Estimates, from a fitted model

Columns: ML-estimated lattice contribution to the thermal conductivity [W/(m K)]; ML-estimated Debye temperature [K]; ML-estimated total thermal conductivity [W/(m K)]; ML-estimated elastic modulus [GPa]; ML-estimated enthalpy of formation from the elements [eV/at.]
neodymium samarium iron antimonide (Nd₀.₇₂₈Sm₀.₁₈₂Fe₄Sb₁₁.₉₇) = 1.14 299 1.5 132 -0.21
In1 Sb1 Se1 Sr1 = 1.37 196 1.3 47.3 -1.02
yttrium zirconium arsenide (Y₃ZrAs₅) = 2.89 317 7.3 132 -1.40
praseodymium aluminum arsenide (PrAl₂As) = 4.59 326 14 103 -0.87
Ni3Sb2S2 = 3.60 255 17 85 -0.40
CrCsS3 = 1.56 181 1.0 25.3 -0.97
titanium iron silicide (Ti₄Fe₄Si₇) = 7.4 598 5.1 276 -0.63
Ag1 Te2 V1 = 0.94 161 0.9 52 -0.34
intermetallic EuZn₂Bi₂ = 1.92 168 2.3 48.6 -0.47
cerium nickel arsenide (CeNiAs₂) = 3.88 294 7.3 130 -0.99
intermetallic HoPt₁.₆₂Zn₀.₃₈ (Pnma) = 2.60 244 18 155 -1.06
GaP₀.₁₃Sb₀.₈₇ = 12.3 283 8 86 -0.24
ruthenium tin telluride (RuSn₂Te) = 2.37 234 13 108 -0.31
strontium indium arsenide (Sr₃InAs₃) = 1.32 239 1.2 63 -1.10
Ta₀.₇₄₅₂CoSbS₀.₀₆₄₈ = 2.66 324 3.2 180 -0.33
Co2SiSn (Fm-3m) = 5.7 400 15 199 -0.26
bismuth tin telluride (BiSnTe₃) = 0.58 156 0.62 42.3 -0.23
Ag2 Ga2 Lu1 Rb1 Se6 = 0.63 184 0.45 46.7 -0.99
Bi3 Ge1 Sb6 Te16 Y1 = 0.52 169 0.69 49.5 -0.28
niobium cobalt rhodium antimonide (Nb₀.₈Co₀.₈Rh₀.₂Sb) = 3.47 354 4.1 182 -0.40
Ce₀.₉₁Fe₃.₉₄Sb₁₁.₉₇S₀.₀₆ = 1.52 300 1.9 141 -0.23
Ge₀.₉₉Ti₀.₀₁₈Ni₀.₀₀₂Te = 1.71 215 1.7 54 -0.21
S3 Sb1 Si1 (R3̄) = 2.10 227 1.6 33.4 -0.54
intermetallic Sn₃Ru = 1.77 251 6.8 112 -0.18
Mg1 Pd2 Sb2 Ti1 = 3.20 278 2.8 111 -0.72
europium copper telluride (EuCu₂Te₂) = 1.24 184 1.4 55 -0.82
In4S3 = 1.10 225 1.0 49.6 -0.52
Ge3 Ir1 P3 = 16.9 431 10 202 -0.44
magnesium tin arsenide (MgSnAs₂) = 8.7 265 5.6 60 -0.37
CaAlAu = 3.37 249 28 82 -0.67
Sr₀.₉Ge₀.₁S (Pnma) = 2.60 314 2.1 79 -2.22
copper indium aluminum telluride (CuIn₀.₃₂Al₀.₆₈Te₂) = 3.98 215 2.7 58 -0.42